# Estimates from a network trained on simulations (not calculations)

β-Al0.75In0.5Ga0.75O3–β-(AlxGa1−x)2O3 (x = 0.375) heterointerface on a (−201) β-Al1.25In0.25Ga0.5O3 substrate
functional: an ML model of a dielectric-dependent hybrid+SOC
remark: this method failed a lab check
valence band discontinuity ΔEv (positive if higher in β-Al0.75In0.5Ga0.75O3): 0.46 eV

Ba0.5Pb0.5Zr0.5Hf0.5O3–lead metastannate heterointerface on a (001) LaAl0.5In0.5O3 substrate
functional: an ML model of a dielectric-dependent hybrid+SOC
remark: this method failed a lab check
valence band discontinuity ΔEv (positive if higher in Ba0.5Pb0.5Zr0.5Hf0.5O3): 0.10 eV

La0.5Bi0.5Ga0.5In0.5O3/CaZrO3 on Ba0.5Pb0.5TiO3(001)
functional: an ML model of a dielectric-dependent hybrid+SOC
remark: this method failed a lab check
valence band discontinuity ΔEv (positive if higher in La0.5Bi0.5Ga0.5In0.5O3): 1.10 eV

La0.5Y0.5Al0.5In0.5O3–NaTaxSb1−xO3 (x = 0.5) heterointerface on a (001) LaSc0.25In0.75O3 substrate
functional: an ML model of a dielectric-dependent hybrid+SOC
remark: this method failed a lab check
valence band discontinuity ΔEv (positive if higher in La0.5Y0.5Al0.5In0.5O3): 0.15 eV

barium stannate–silver tantalate heterointerface on a (001) LaLuO3 substrate
functional: an ML model of a dielectric-dependent hybrid+SOC
remark: this method failed a lab check
valence band discontinuity ΔEv (positive if higher in BaSnO3): -0.82 eV

strontium stannate–La0.5Bi0.5Al0.25Lu0.75O3 heterointerface on a (001) BaSnO3 substrate
functional: an ML model of a dielectric-dependent hybrid+SOC
remark: this method failed a lab check
valence band discontinuity ΔEv (positive if higher in SrSnO3): -1.46 eV

β-In0.5Ga1.5O3/β-AlGaO3 on β-In0.5Ga1.5O3(001)
functional: an ML model of a dielectric-dependent hybrid+SOC
remark: this method failed a lab check
valence band discontinuity ΔEv (positive if higher in β-In0.5Ga1.5O3): 0.10 eV

Ba0.5Sr0.5ZrO3/BaZrO3 on SrZr0.25Sn0.75O3(001)
functional: an ML model of a dielectric-dependent hybrid+SOC
remark: this method failed a lab check
valence band discontinuity ΔEv (positive if higher in Ba0.5Sr0.5ZrO3): -0.07 eV

β-AlxIn1−xGaO3 (x = 0.75)–β-(InxGa1−x)2O3 (x = 0.25) heterointerface on a (001) β-Ga2O3 substrate
functional: an ML model of a dielectric-dependent hybrid+SOC
remark: this method failed a lab check
valence band discontinuity ΔEv (positive if higher in β-Al0.75In0.25GaO3): -0.16 eV

LaLuO3/Ba0.5Pb0.5Zr0.75Ge0.25O3 on PbHfO3(001)
functional: an ML model of a dielectric-dependent hybrid+SOC
remark: this method failed a lab check
valence band discontinuity ΔEv (positive if higher in LaLuO3): 0.05 eV

β-Ga2O3/β-Al1.25Ga0.75O3 on β-AlIn0.5Ga0.5O3(−201)
functional: an ML model of a dielectric-dependent hybrid+SOC
remark: this method failed a lab check
valence band discontinuity ΔEv (positive if higher in β-Ga2O3): 0.26 eV

KxAg1−xTaO3 (x = 0.5)–BaxCa1−xSnO3 (x = 0.5) heterointerface on a (001) SrTiO3 substrate
functional: an ML model of a dielectric-dependent hybrid+SOC
remark: this method failed a lab check
valence band discontinuity ΔEv (positive if higher in K0.5Ag0.5TaO3): 0.89 eV

KTaxSb1−xO3 (x = 0.5)–strontium titanate heterointerface on a (001) Ba0.5Sr0.5HfO3 substrate
functional: an ML model of a dielectric-dependent hybrid+SOC
remark: this method failed a lab check
valence band discontinuity ΔEv (positive if higher in KTa0.5Sb0.5O3): -0.63 eV

lanthanum scandate–NaTaxSb1−xO3 (x = 0.5) heterointerface on a (001) Sr0.5Pb0.5Zr0.25Sn0.75O3 substrate
functional: an ML model of a dielectric-dependent hybrid+SOC
remark: this method failed a lab check
valence band discontinuity ΔEv (positive if higher in LaScO3): 0.28 eV

YAlxSc1−xO3 (x = 0.5)–AgTaxNb1−xO3 (x = 0.5) heterointerface on a (001) SrGeO3 substrate
functional: an ML model of a dielectric-dependent hybrid+SOC
remark: this method failed a lab check
valence band discontinuity ΔEv (positive if higher in YAl0.5Sc0.5O3): -1.01 eV

BaxPb1−xSnO3 (x = 0.5)–KxAg1−xTaO3 (x = 0.5) heterointerface on a (001) Ba0.5Ca0.5Hf0.5Ti0.5O3 substrate
functional: an ML model of a dielectric-dependent hybrid+SOC
remark: this method failed a lab check
valence band discontinuity ΔEv (positive if higher in Ba0.5Pb0.5SnO3): -0.09 eV